# Properties predicted by machine learning

Cd0.4375Hg0.5625S/GaSb0.4375As0.5625 interface grown on GaAs(001) by ML-HSE06 with spin–orbit coupling (remark: this method failed a lab check) → Ec(GaAs0.5625Sb0.4375) - Ec(Hg0.5625Cd0.4375S) 1.15 eV
Sn0.03125Si0.96875/Ge interface grown on Si0.75Ge0.25(110) by ML-HSE06 with spin–orbit coupling (remark: this method failed a lab check) → Ec(Ge) - Ec(Si0.96875Sn0.03125) 0.28 eV
AlAs0.5625P0.4375/GaAs on Ge(110) by ML-HSE06 with spin–orbit coupling (remark: this method failed a lab check) → Ec(GaAs) - Ec(AlAs0.5625P0.4375) 0.04 eV
InAs/Ga0.75Al0.25As interface grown on GaAs(001) by ML-HSE06 with spin–orbit coupling (remark: this method failed a lab check) → Ec(Al0.25Ga0.75As) - Ec(InAs) 0.78 eV
ZnS0.1875Se0.8125/In0.125Al0.625Ga0.25As0.125P0.875 on GaAs(001) by ML-HSE06 with spin–orbit coupling (remark: this method failed a lab check) → Ec(In0.125Al0.625Ga0.25As0.125P0.875) - Ec(ZnS0.1875Se0.8125) -0.06 eV
GaSb/GaP0.1875As0.8125 interface grown on In0.1875Ga0.8125Sb(110) by ML-HSE06 with spin–orbit coupling (remark: this method failed a lab check) → Ec(GaAs0.8125P0.1875) - Ec(GaSb) -0.89 eV
Al0.4375In0.5625P/AlP0.375As0.625 interface grown on Ge(110) by ML-HSE06 with spin–orbit coupling (remark: this method failed a lab check) → Ec(AlAs0.625P0.375) - Ec(In0.5625Al0.4375P) -0.11 eV
ZnS0.25Se0.5625Te0.1875/Ga0.75Al0.25P interface grown on GaAs0.5P0.5(110) by ML-HSE06 with spin–orbit coupling (remark: this method failed a lab check) → Ec(Al0.25Ga0.75P) - Ec(ZnS0.25Se0.5625Te0.1875) 0.11 eV
Ge/Al0.4375In0.5625P interface grown on InP(001) by ML-HSE06 with spin–orbit coupling (remark: this method failed a lab check) → Ec(In0.5625Al0.4375P) - Ec(Ge) 0.50 eV
In0.25Ga0.75As0.125Sb0.875/In0.5625Ga0.4375As0.1875Sb0.8125 interface grown on Al0.5Ga0.5Sb(001) by ML-HSE06 with spin–orbit coupling (remark: this method failed a lab check) → Ec(In0.5625Ga0.4375As0.1875Sb0.8125) - Ec(In0.25Ga0.75As0.125Sb0.875) -0.09 eV
Hg0.4375Cd0.1875Mg0.375Te/Mg0.1875Cd0.8125Te interface grown on CdTe(001) by ML-HSE06 with spin–orbit coupling (remark: this method failed a lab check) → Ec(Cd0.8125Mg0.1875Te) - Ec(Hg0.4375Cd0.1875Mg0.375Te) 0.39 eV
Ge0.09375Si0.90625/In0.25Al0.75As0.125P0.875 interface grown on Ge(001) by ML-HSE06 with spin–orbit coupling (remark: this method failed a lab check) → Ec(In0.25Al0.75As0.125P0.875) - Ec(Si0.90625Ge0.09375) 0.50 eV
GaAs0.375P0.625/Al0.1875Ga0.8125P on GaP(110) by ML-HSE06 with spin–orbit coupling (remark: this method failed a lab check) → Ec(Al0.1875Ga0.8125P) - Ec(GaAs0.375P0.625) -0.01 eV
In0.5Al0.25Ga0.25As/AlSb0.4375As0.5625 interface grown on InP(001) by ML-HSE06 with spin–orbit coupling (remark: this method failed a lab check) → Ec(AlAs0.5625Sb0.4375) - Ec(In0.5Al0.25Ga0.25As) 0.61 eV
AlSb/Al0.3125Ga0.6875Sb on InP(001) by ML-HSE06 with spin–orbit coupling (remark: this method failed a lab check) → Ec(Al0.3125Ga0.6875Sb) - Ec(AlSb) 0.09 eV
Ge/Ge0.96875Sn0.03125 on Si0.3125Ge0.6875(001) by ML-HSE06 with spin–orbit coupling (remark: this method failed a lab check) → Ec(Ge0.96875Sn0.03125) - Ec(Ge) -0.04 eV
Ga0.25Al0.75N/Al0.875In0.125N interface grown on AlN(0001) by ML-HSE06 with spin–orbit coupling (remark: this method failed a lab check) → Ec(In0.125Al0.875N) - Ec(Al0.75Ga0.25N) -0.44 eV
Al0.1875In0.8125As/InAs interface grown on GaAs(110) by ML-HSE06 with spin–orbit coupling (remark: this method failed a lab check) → Ec(InAs) - Ec(In0.8125Al0.1875As) -0.25 eV
Si0.625Ge0.34375Sn0.03125/ZnS0.3125Se0.6875 on Si0.5Ge0.5(001) by ML-HSE06 with spin–orbit coupling (remark: this method failed a lab check) → Ec(ZnS0.3125Se0.6875) - Ec(Si0.625Ge0.34375Sn0.03125) 0.20 eV
In0.125Al0.5Ga0.375As/AlAs0.8125Sb0.1875 on Al0.5Ga0.5As0.75Sb0.25(001) by ML-HSE06 with spin–orbit coupling (remark: this method failed a lab check) → Ec(AlAs0.8125Sb0.1875) - Ec(In0.125Al0.5Ga0.375As) -0.04 eV
In0.25Al0.75As0.8125P0.1875/Mg0.1875Cd0.8125Se interface grown on GaSb(110) by ML-HSE06 with spin–orbit coupling (remark: this method failed a lab check) → Ec(Cd0.8125Mg0.1875Se) - Ec(In0.25Al0.75As0.8125P0.1875) -0.37 eV
Al0.125In0.875Sb/Al0.1875In0.8125Sb interface grown on In0.5625Al0.4375Sb(001) by ML-HSE06 with spin–orbit coupling (remark: this method failed a lab check) → Ec(In0.8125Al0.1875Sb) - Ec(In0.875Al0.125Sb) 0.07 eV
AlSb/Al0.3125Ga0.6875Sb on InAs(001) by ML-HSE06 with spin–orbit coupling (remark: this method failed a lab check) → Ec(Al0.3125Ga0.6875Sb) - Ec(AlSb) -0.12 eV
Ga0.5625Al0.4375As/AlAs interface grown on Al0.125Ga0.875As(001) by ML-HSE06 with spin–orbit coupling (remark: this method failed a lab check) → Ec(AlAs) - Ec(Al0.4375Ga0.5625As) -0.28 eV